# Surrogate-model predictions for real and hypothetical materials

ML-r2SCAN+rVV10 gives FrPaAs₂ (R-3m, no. 166) an average electron effective mass of 7 m0. ML-r2SCAN+rVV10 gives CaCdTe₂ (I-42d, no. 122) an average electron effective mass of 0.26 m0. ML-DFT-r2SCAN predicts that LaTiO₃Cl (C2/m, no. 12) has an average electron effective mass of 8 m0. ML-DFT-r2SCAN predicts that Li₄Sn₃Se₈ (R-3m, no. 166) has an average electron effective mass of 0.3 m0. ML-DFT-r2SCAN gives K₃AuGe₄ (Pmmn, no. 59) an average electron effective mass of 0.4 m0. ML-r2SCAN+U gives MnIn₂SnO₆ (R3, no. 146) an average electron effective mass of 0.24 m0. ML-DFT-r2SCAN gives Ta₂TcGeO₈ (P4₂/nmc, no. 137) an average electron effective mass of 2.7 m0. ML-DFT-r2SCAN gives Ta₂TlN₃F₄ (Pm-3m, no. 221) an average electron effective mass of 0.3 m0. ML-DFT-r2SCAN predicts that Sr2YZr2TaO10 (I4/m) has an average electron effective mass of 0.9 m0. ML-DFT-r2SCAN gives Bi₇ScSb₈O₃₂ (C2, no. 5) an average electron effective mass of 1.0 m0. ML-DFT-r2SCAN gives Rb3Cu5O4 (P-1) an average electron effective mass of 1.5 m0. ML-r2SCAN+rVV10 gives Cs₃PbCl₇ (P4/mbm, no. 127) an average electron effective mass of 0.9 m0. ML-r2SCAN+rVV10 gives Sr₄Pa₂Be₂HgTe₁₁ (I-4, no. 82) an average electron effective mass of 12 m0. ML-r2SCAN+U predicts that Sr₄Ti₂GeO₁₀ (Cmce, no. 64) has an average electron effective mass of 1.3 m0. ML-DFT-r2SCAN gives Eu(OH)I (P6₃mc, no. 186) an average electron effective mass of 0.4 m0. ML-r2SCAN, without spin-orbit coupling predicts that Si3As4 (I-42m) has an average electron effective mass of 0.3 m0. ML-r2SCAN+rVV10 predicts that C16H18BrNO4 (P-4m2) has an average electron effective mass of 8 m0. ML-DFT-r2SCAN predicts that Cs₂Th(NO₃)₆ (P2₁/c, no. 14) has an average electron effective mass of 19 m0. ML-r2SCAN+U predicts that Bi₂Ti₂(PO₄)₃ (Pbcn, no. 60) has an average electron effective mass of 4 m0. ML-HSE06 with spin-orbit coupling where it matters, over all directions gives GaIrSe₃ (P-3m1, no. 164) (carriers: electrons) an average electron effective mass of 0.4 m0. ML-DFT-r2SCAN gives AgI₂F₈ (P-1, no. 2) an average electron effective mass of 11 m0. ML-DFT-r2SCAN predicts that CuGd₂PtO₅ (P4/mbm, no. 127) has an average electron effective mass of 3 m0. ML-DFT-r2SCAN predicts that LaZrO₃Br (C2/m, no. 12) has an average electron effective mass of 2.1 m0. ML-DFT-r2SCAN predicts that Ho₂Sc₃V₁₀Ag₁₅Se₁₆O₂₄ (Cm, no. 8) has an average electron effective mass of 3 m0.